amorphous La2O3–SiO2–Ta2O5 (32.6 mol% La2O3, 55.1 mol% SiO2, 12.3 mol% Ta2O5)
functional: an ML model of a learned potential
density: 5.30 g/cm³

amorphous Te46Sb28S15Ga11
functional: an ML model of a learned potential
density: 5.46 g/cm³

amorphous Se79Si13As8
functional: an ML model of a learned potential
density: 3.72 g/cm³

amorphous Ge53Se20Sb17Te10
functional: an ML model of a learned potential
density: 5.12 g/cm³